Rough figures, taken from calculations and perturbed at random.

What does approximate r²SCAN+rVV10 with HSE06 band edges give for the hole barrier from the lower sheet into the upper of a vertical germanium monosulfide/platinum diselenide heterostructure of monolayers (remark: this method failed a lab check: barrier for holes)? -0.39 eV.
The predicted hole barrier from the first layer into the second for the junction between AlAsSb (Sb fraction 0.6875) and aluminum antimonide (substrate: InAs(110)), using approximate HSE06+SOC, is -0.44 eV.
We consider the oxygen-nitrogen pair (O(N)–N(i)) in 2H-AlN (remark: O_N–N_i(-2) has rearranged away from the named sites), for which the approximate HSE06 metastable transition level below conduction band (-1/-2) is 3.01 eV.
The approximate r²SCAN+rVV10 with HSE06 band edges prediction for the electron barrier of I4/mmm calcium peroxide (001) covered by Pm-3m VIr3(100) (remark: this method failed a lab check: a barrier's change between two metals on one substrate) is 3.92 eV.
Approximate r²SCAN (VASP, relaxed) predicts the segregation energy from the bulk for B for Si in plane 2 (site 5, with 4 Si as neighbours) at a contact of amorphous Ti0.50Si0.50 on Si, wide sample 6 to be about -0.78 eV.
Turning to Fd-3m La2Zr2O7(110) on P6222 CrSi2(10-10), the approximate r²SCAN+rVV10 with HSE06 band edges conduction offset (film less substrate) amounts to 1.07 eV.
The conduction offset (film less substrate) for I4/mmm Cs2HgO2(110) on F-43m ZnSe(110), according to approximate r²SCAN+rVV10 with HSE06 band edges, is about 0.3 eV.
In the case of the junction between In0.5Ga0.5As0.375P0.625 and gallium arsenide (substrate: GaAs(001)), the hole barrier from the first layer into the second from approximate HSE06+SOC is about -0.2 eV.
Here the segregation energy (from the interior of GaAs) for In substituting for Al or Ga at the Al0.25Ga0.75As/GaAs(001) interface (at a coverage of 1.56 × 10¹⁴ atoms cm⁻²) is given by approximate r²SCAN as -0.04 eV.
The approximate r²SCAN+rVV10 with HSE06 band edges conduction offset (film less substrate) for P3_121 selenium(10-10) on top of P6_3mc cadmium selenide (0001)A is 0.41 eV.
In the case of the beryllium-fluorine pair (Be(Si)–F(C)) in 4H-CSi, the metastable transition level above valence band (+1/0) from approximate HSE06 is 1.90 eV.
In this work, the segregation energy (from the interior of Si) for Si0.75Ge0.25 on (001) Si with Se substitution for either Ge or Si at the interface (at a coverage of 1.69 × 10¹⁴ atoms cm⁻²) (remark: the alloy is an ordered stand-in) at the approximate r²SCAN level is -0.05 eV.
The approximate r²SCAN (VASP, relaxed, spin orbit: False) data give the shift of the electron barrier for Sb substituting for Si in atomic plane 5 of the interface between amorphous Ti0.50(Si,Ge)0.50 and Si0.5Ge0.5 (site 1, coordinated by 2 Ge and 2 Si, sample 2) as about -0.65 eV.
For the gold-lithium pair (Au(Si)–Li(i)) in diamond cubic Si (Fd-3m, no. 227), we find the approximate HSE06 transition level below conduction band (+1/0) to be 0.88 eV.
The approximate HSE06 number for the binding energy (positive if they attract) (between neutral defects) of the oxygen-oxygen pair (O(i)–O(i)) in diamond cubic Si (Fd-3m, no. 227) is about 0.4 eV.
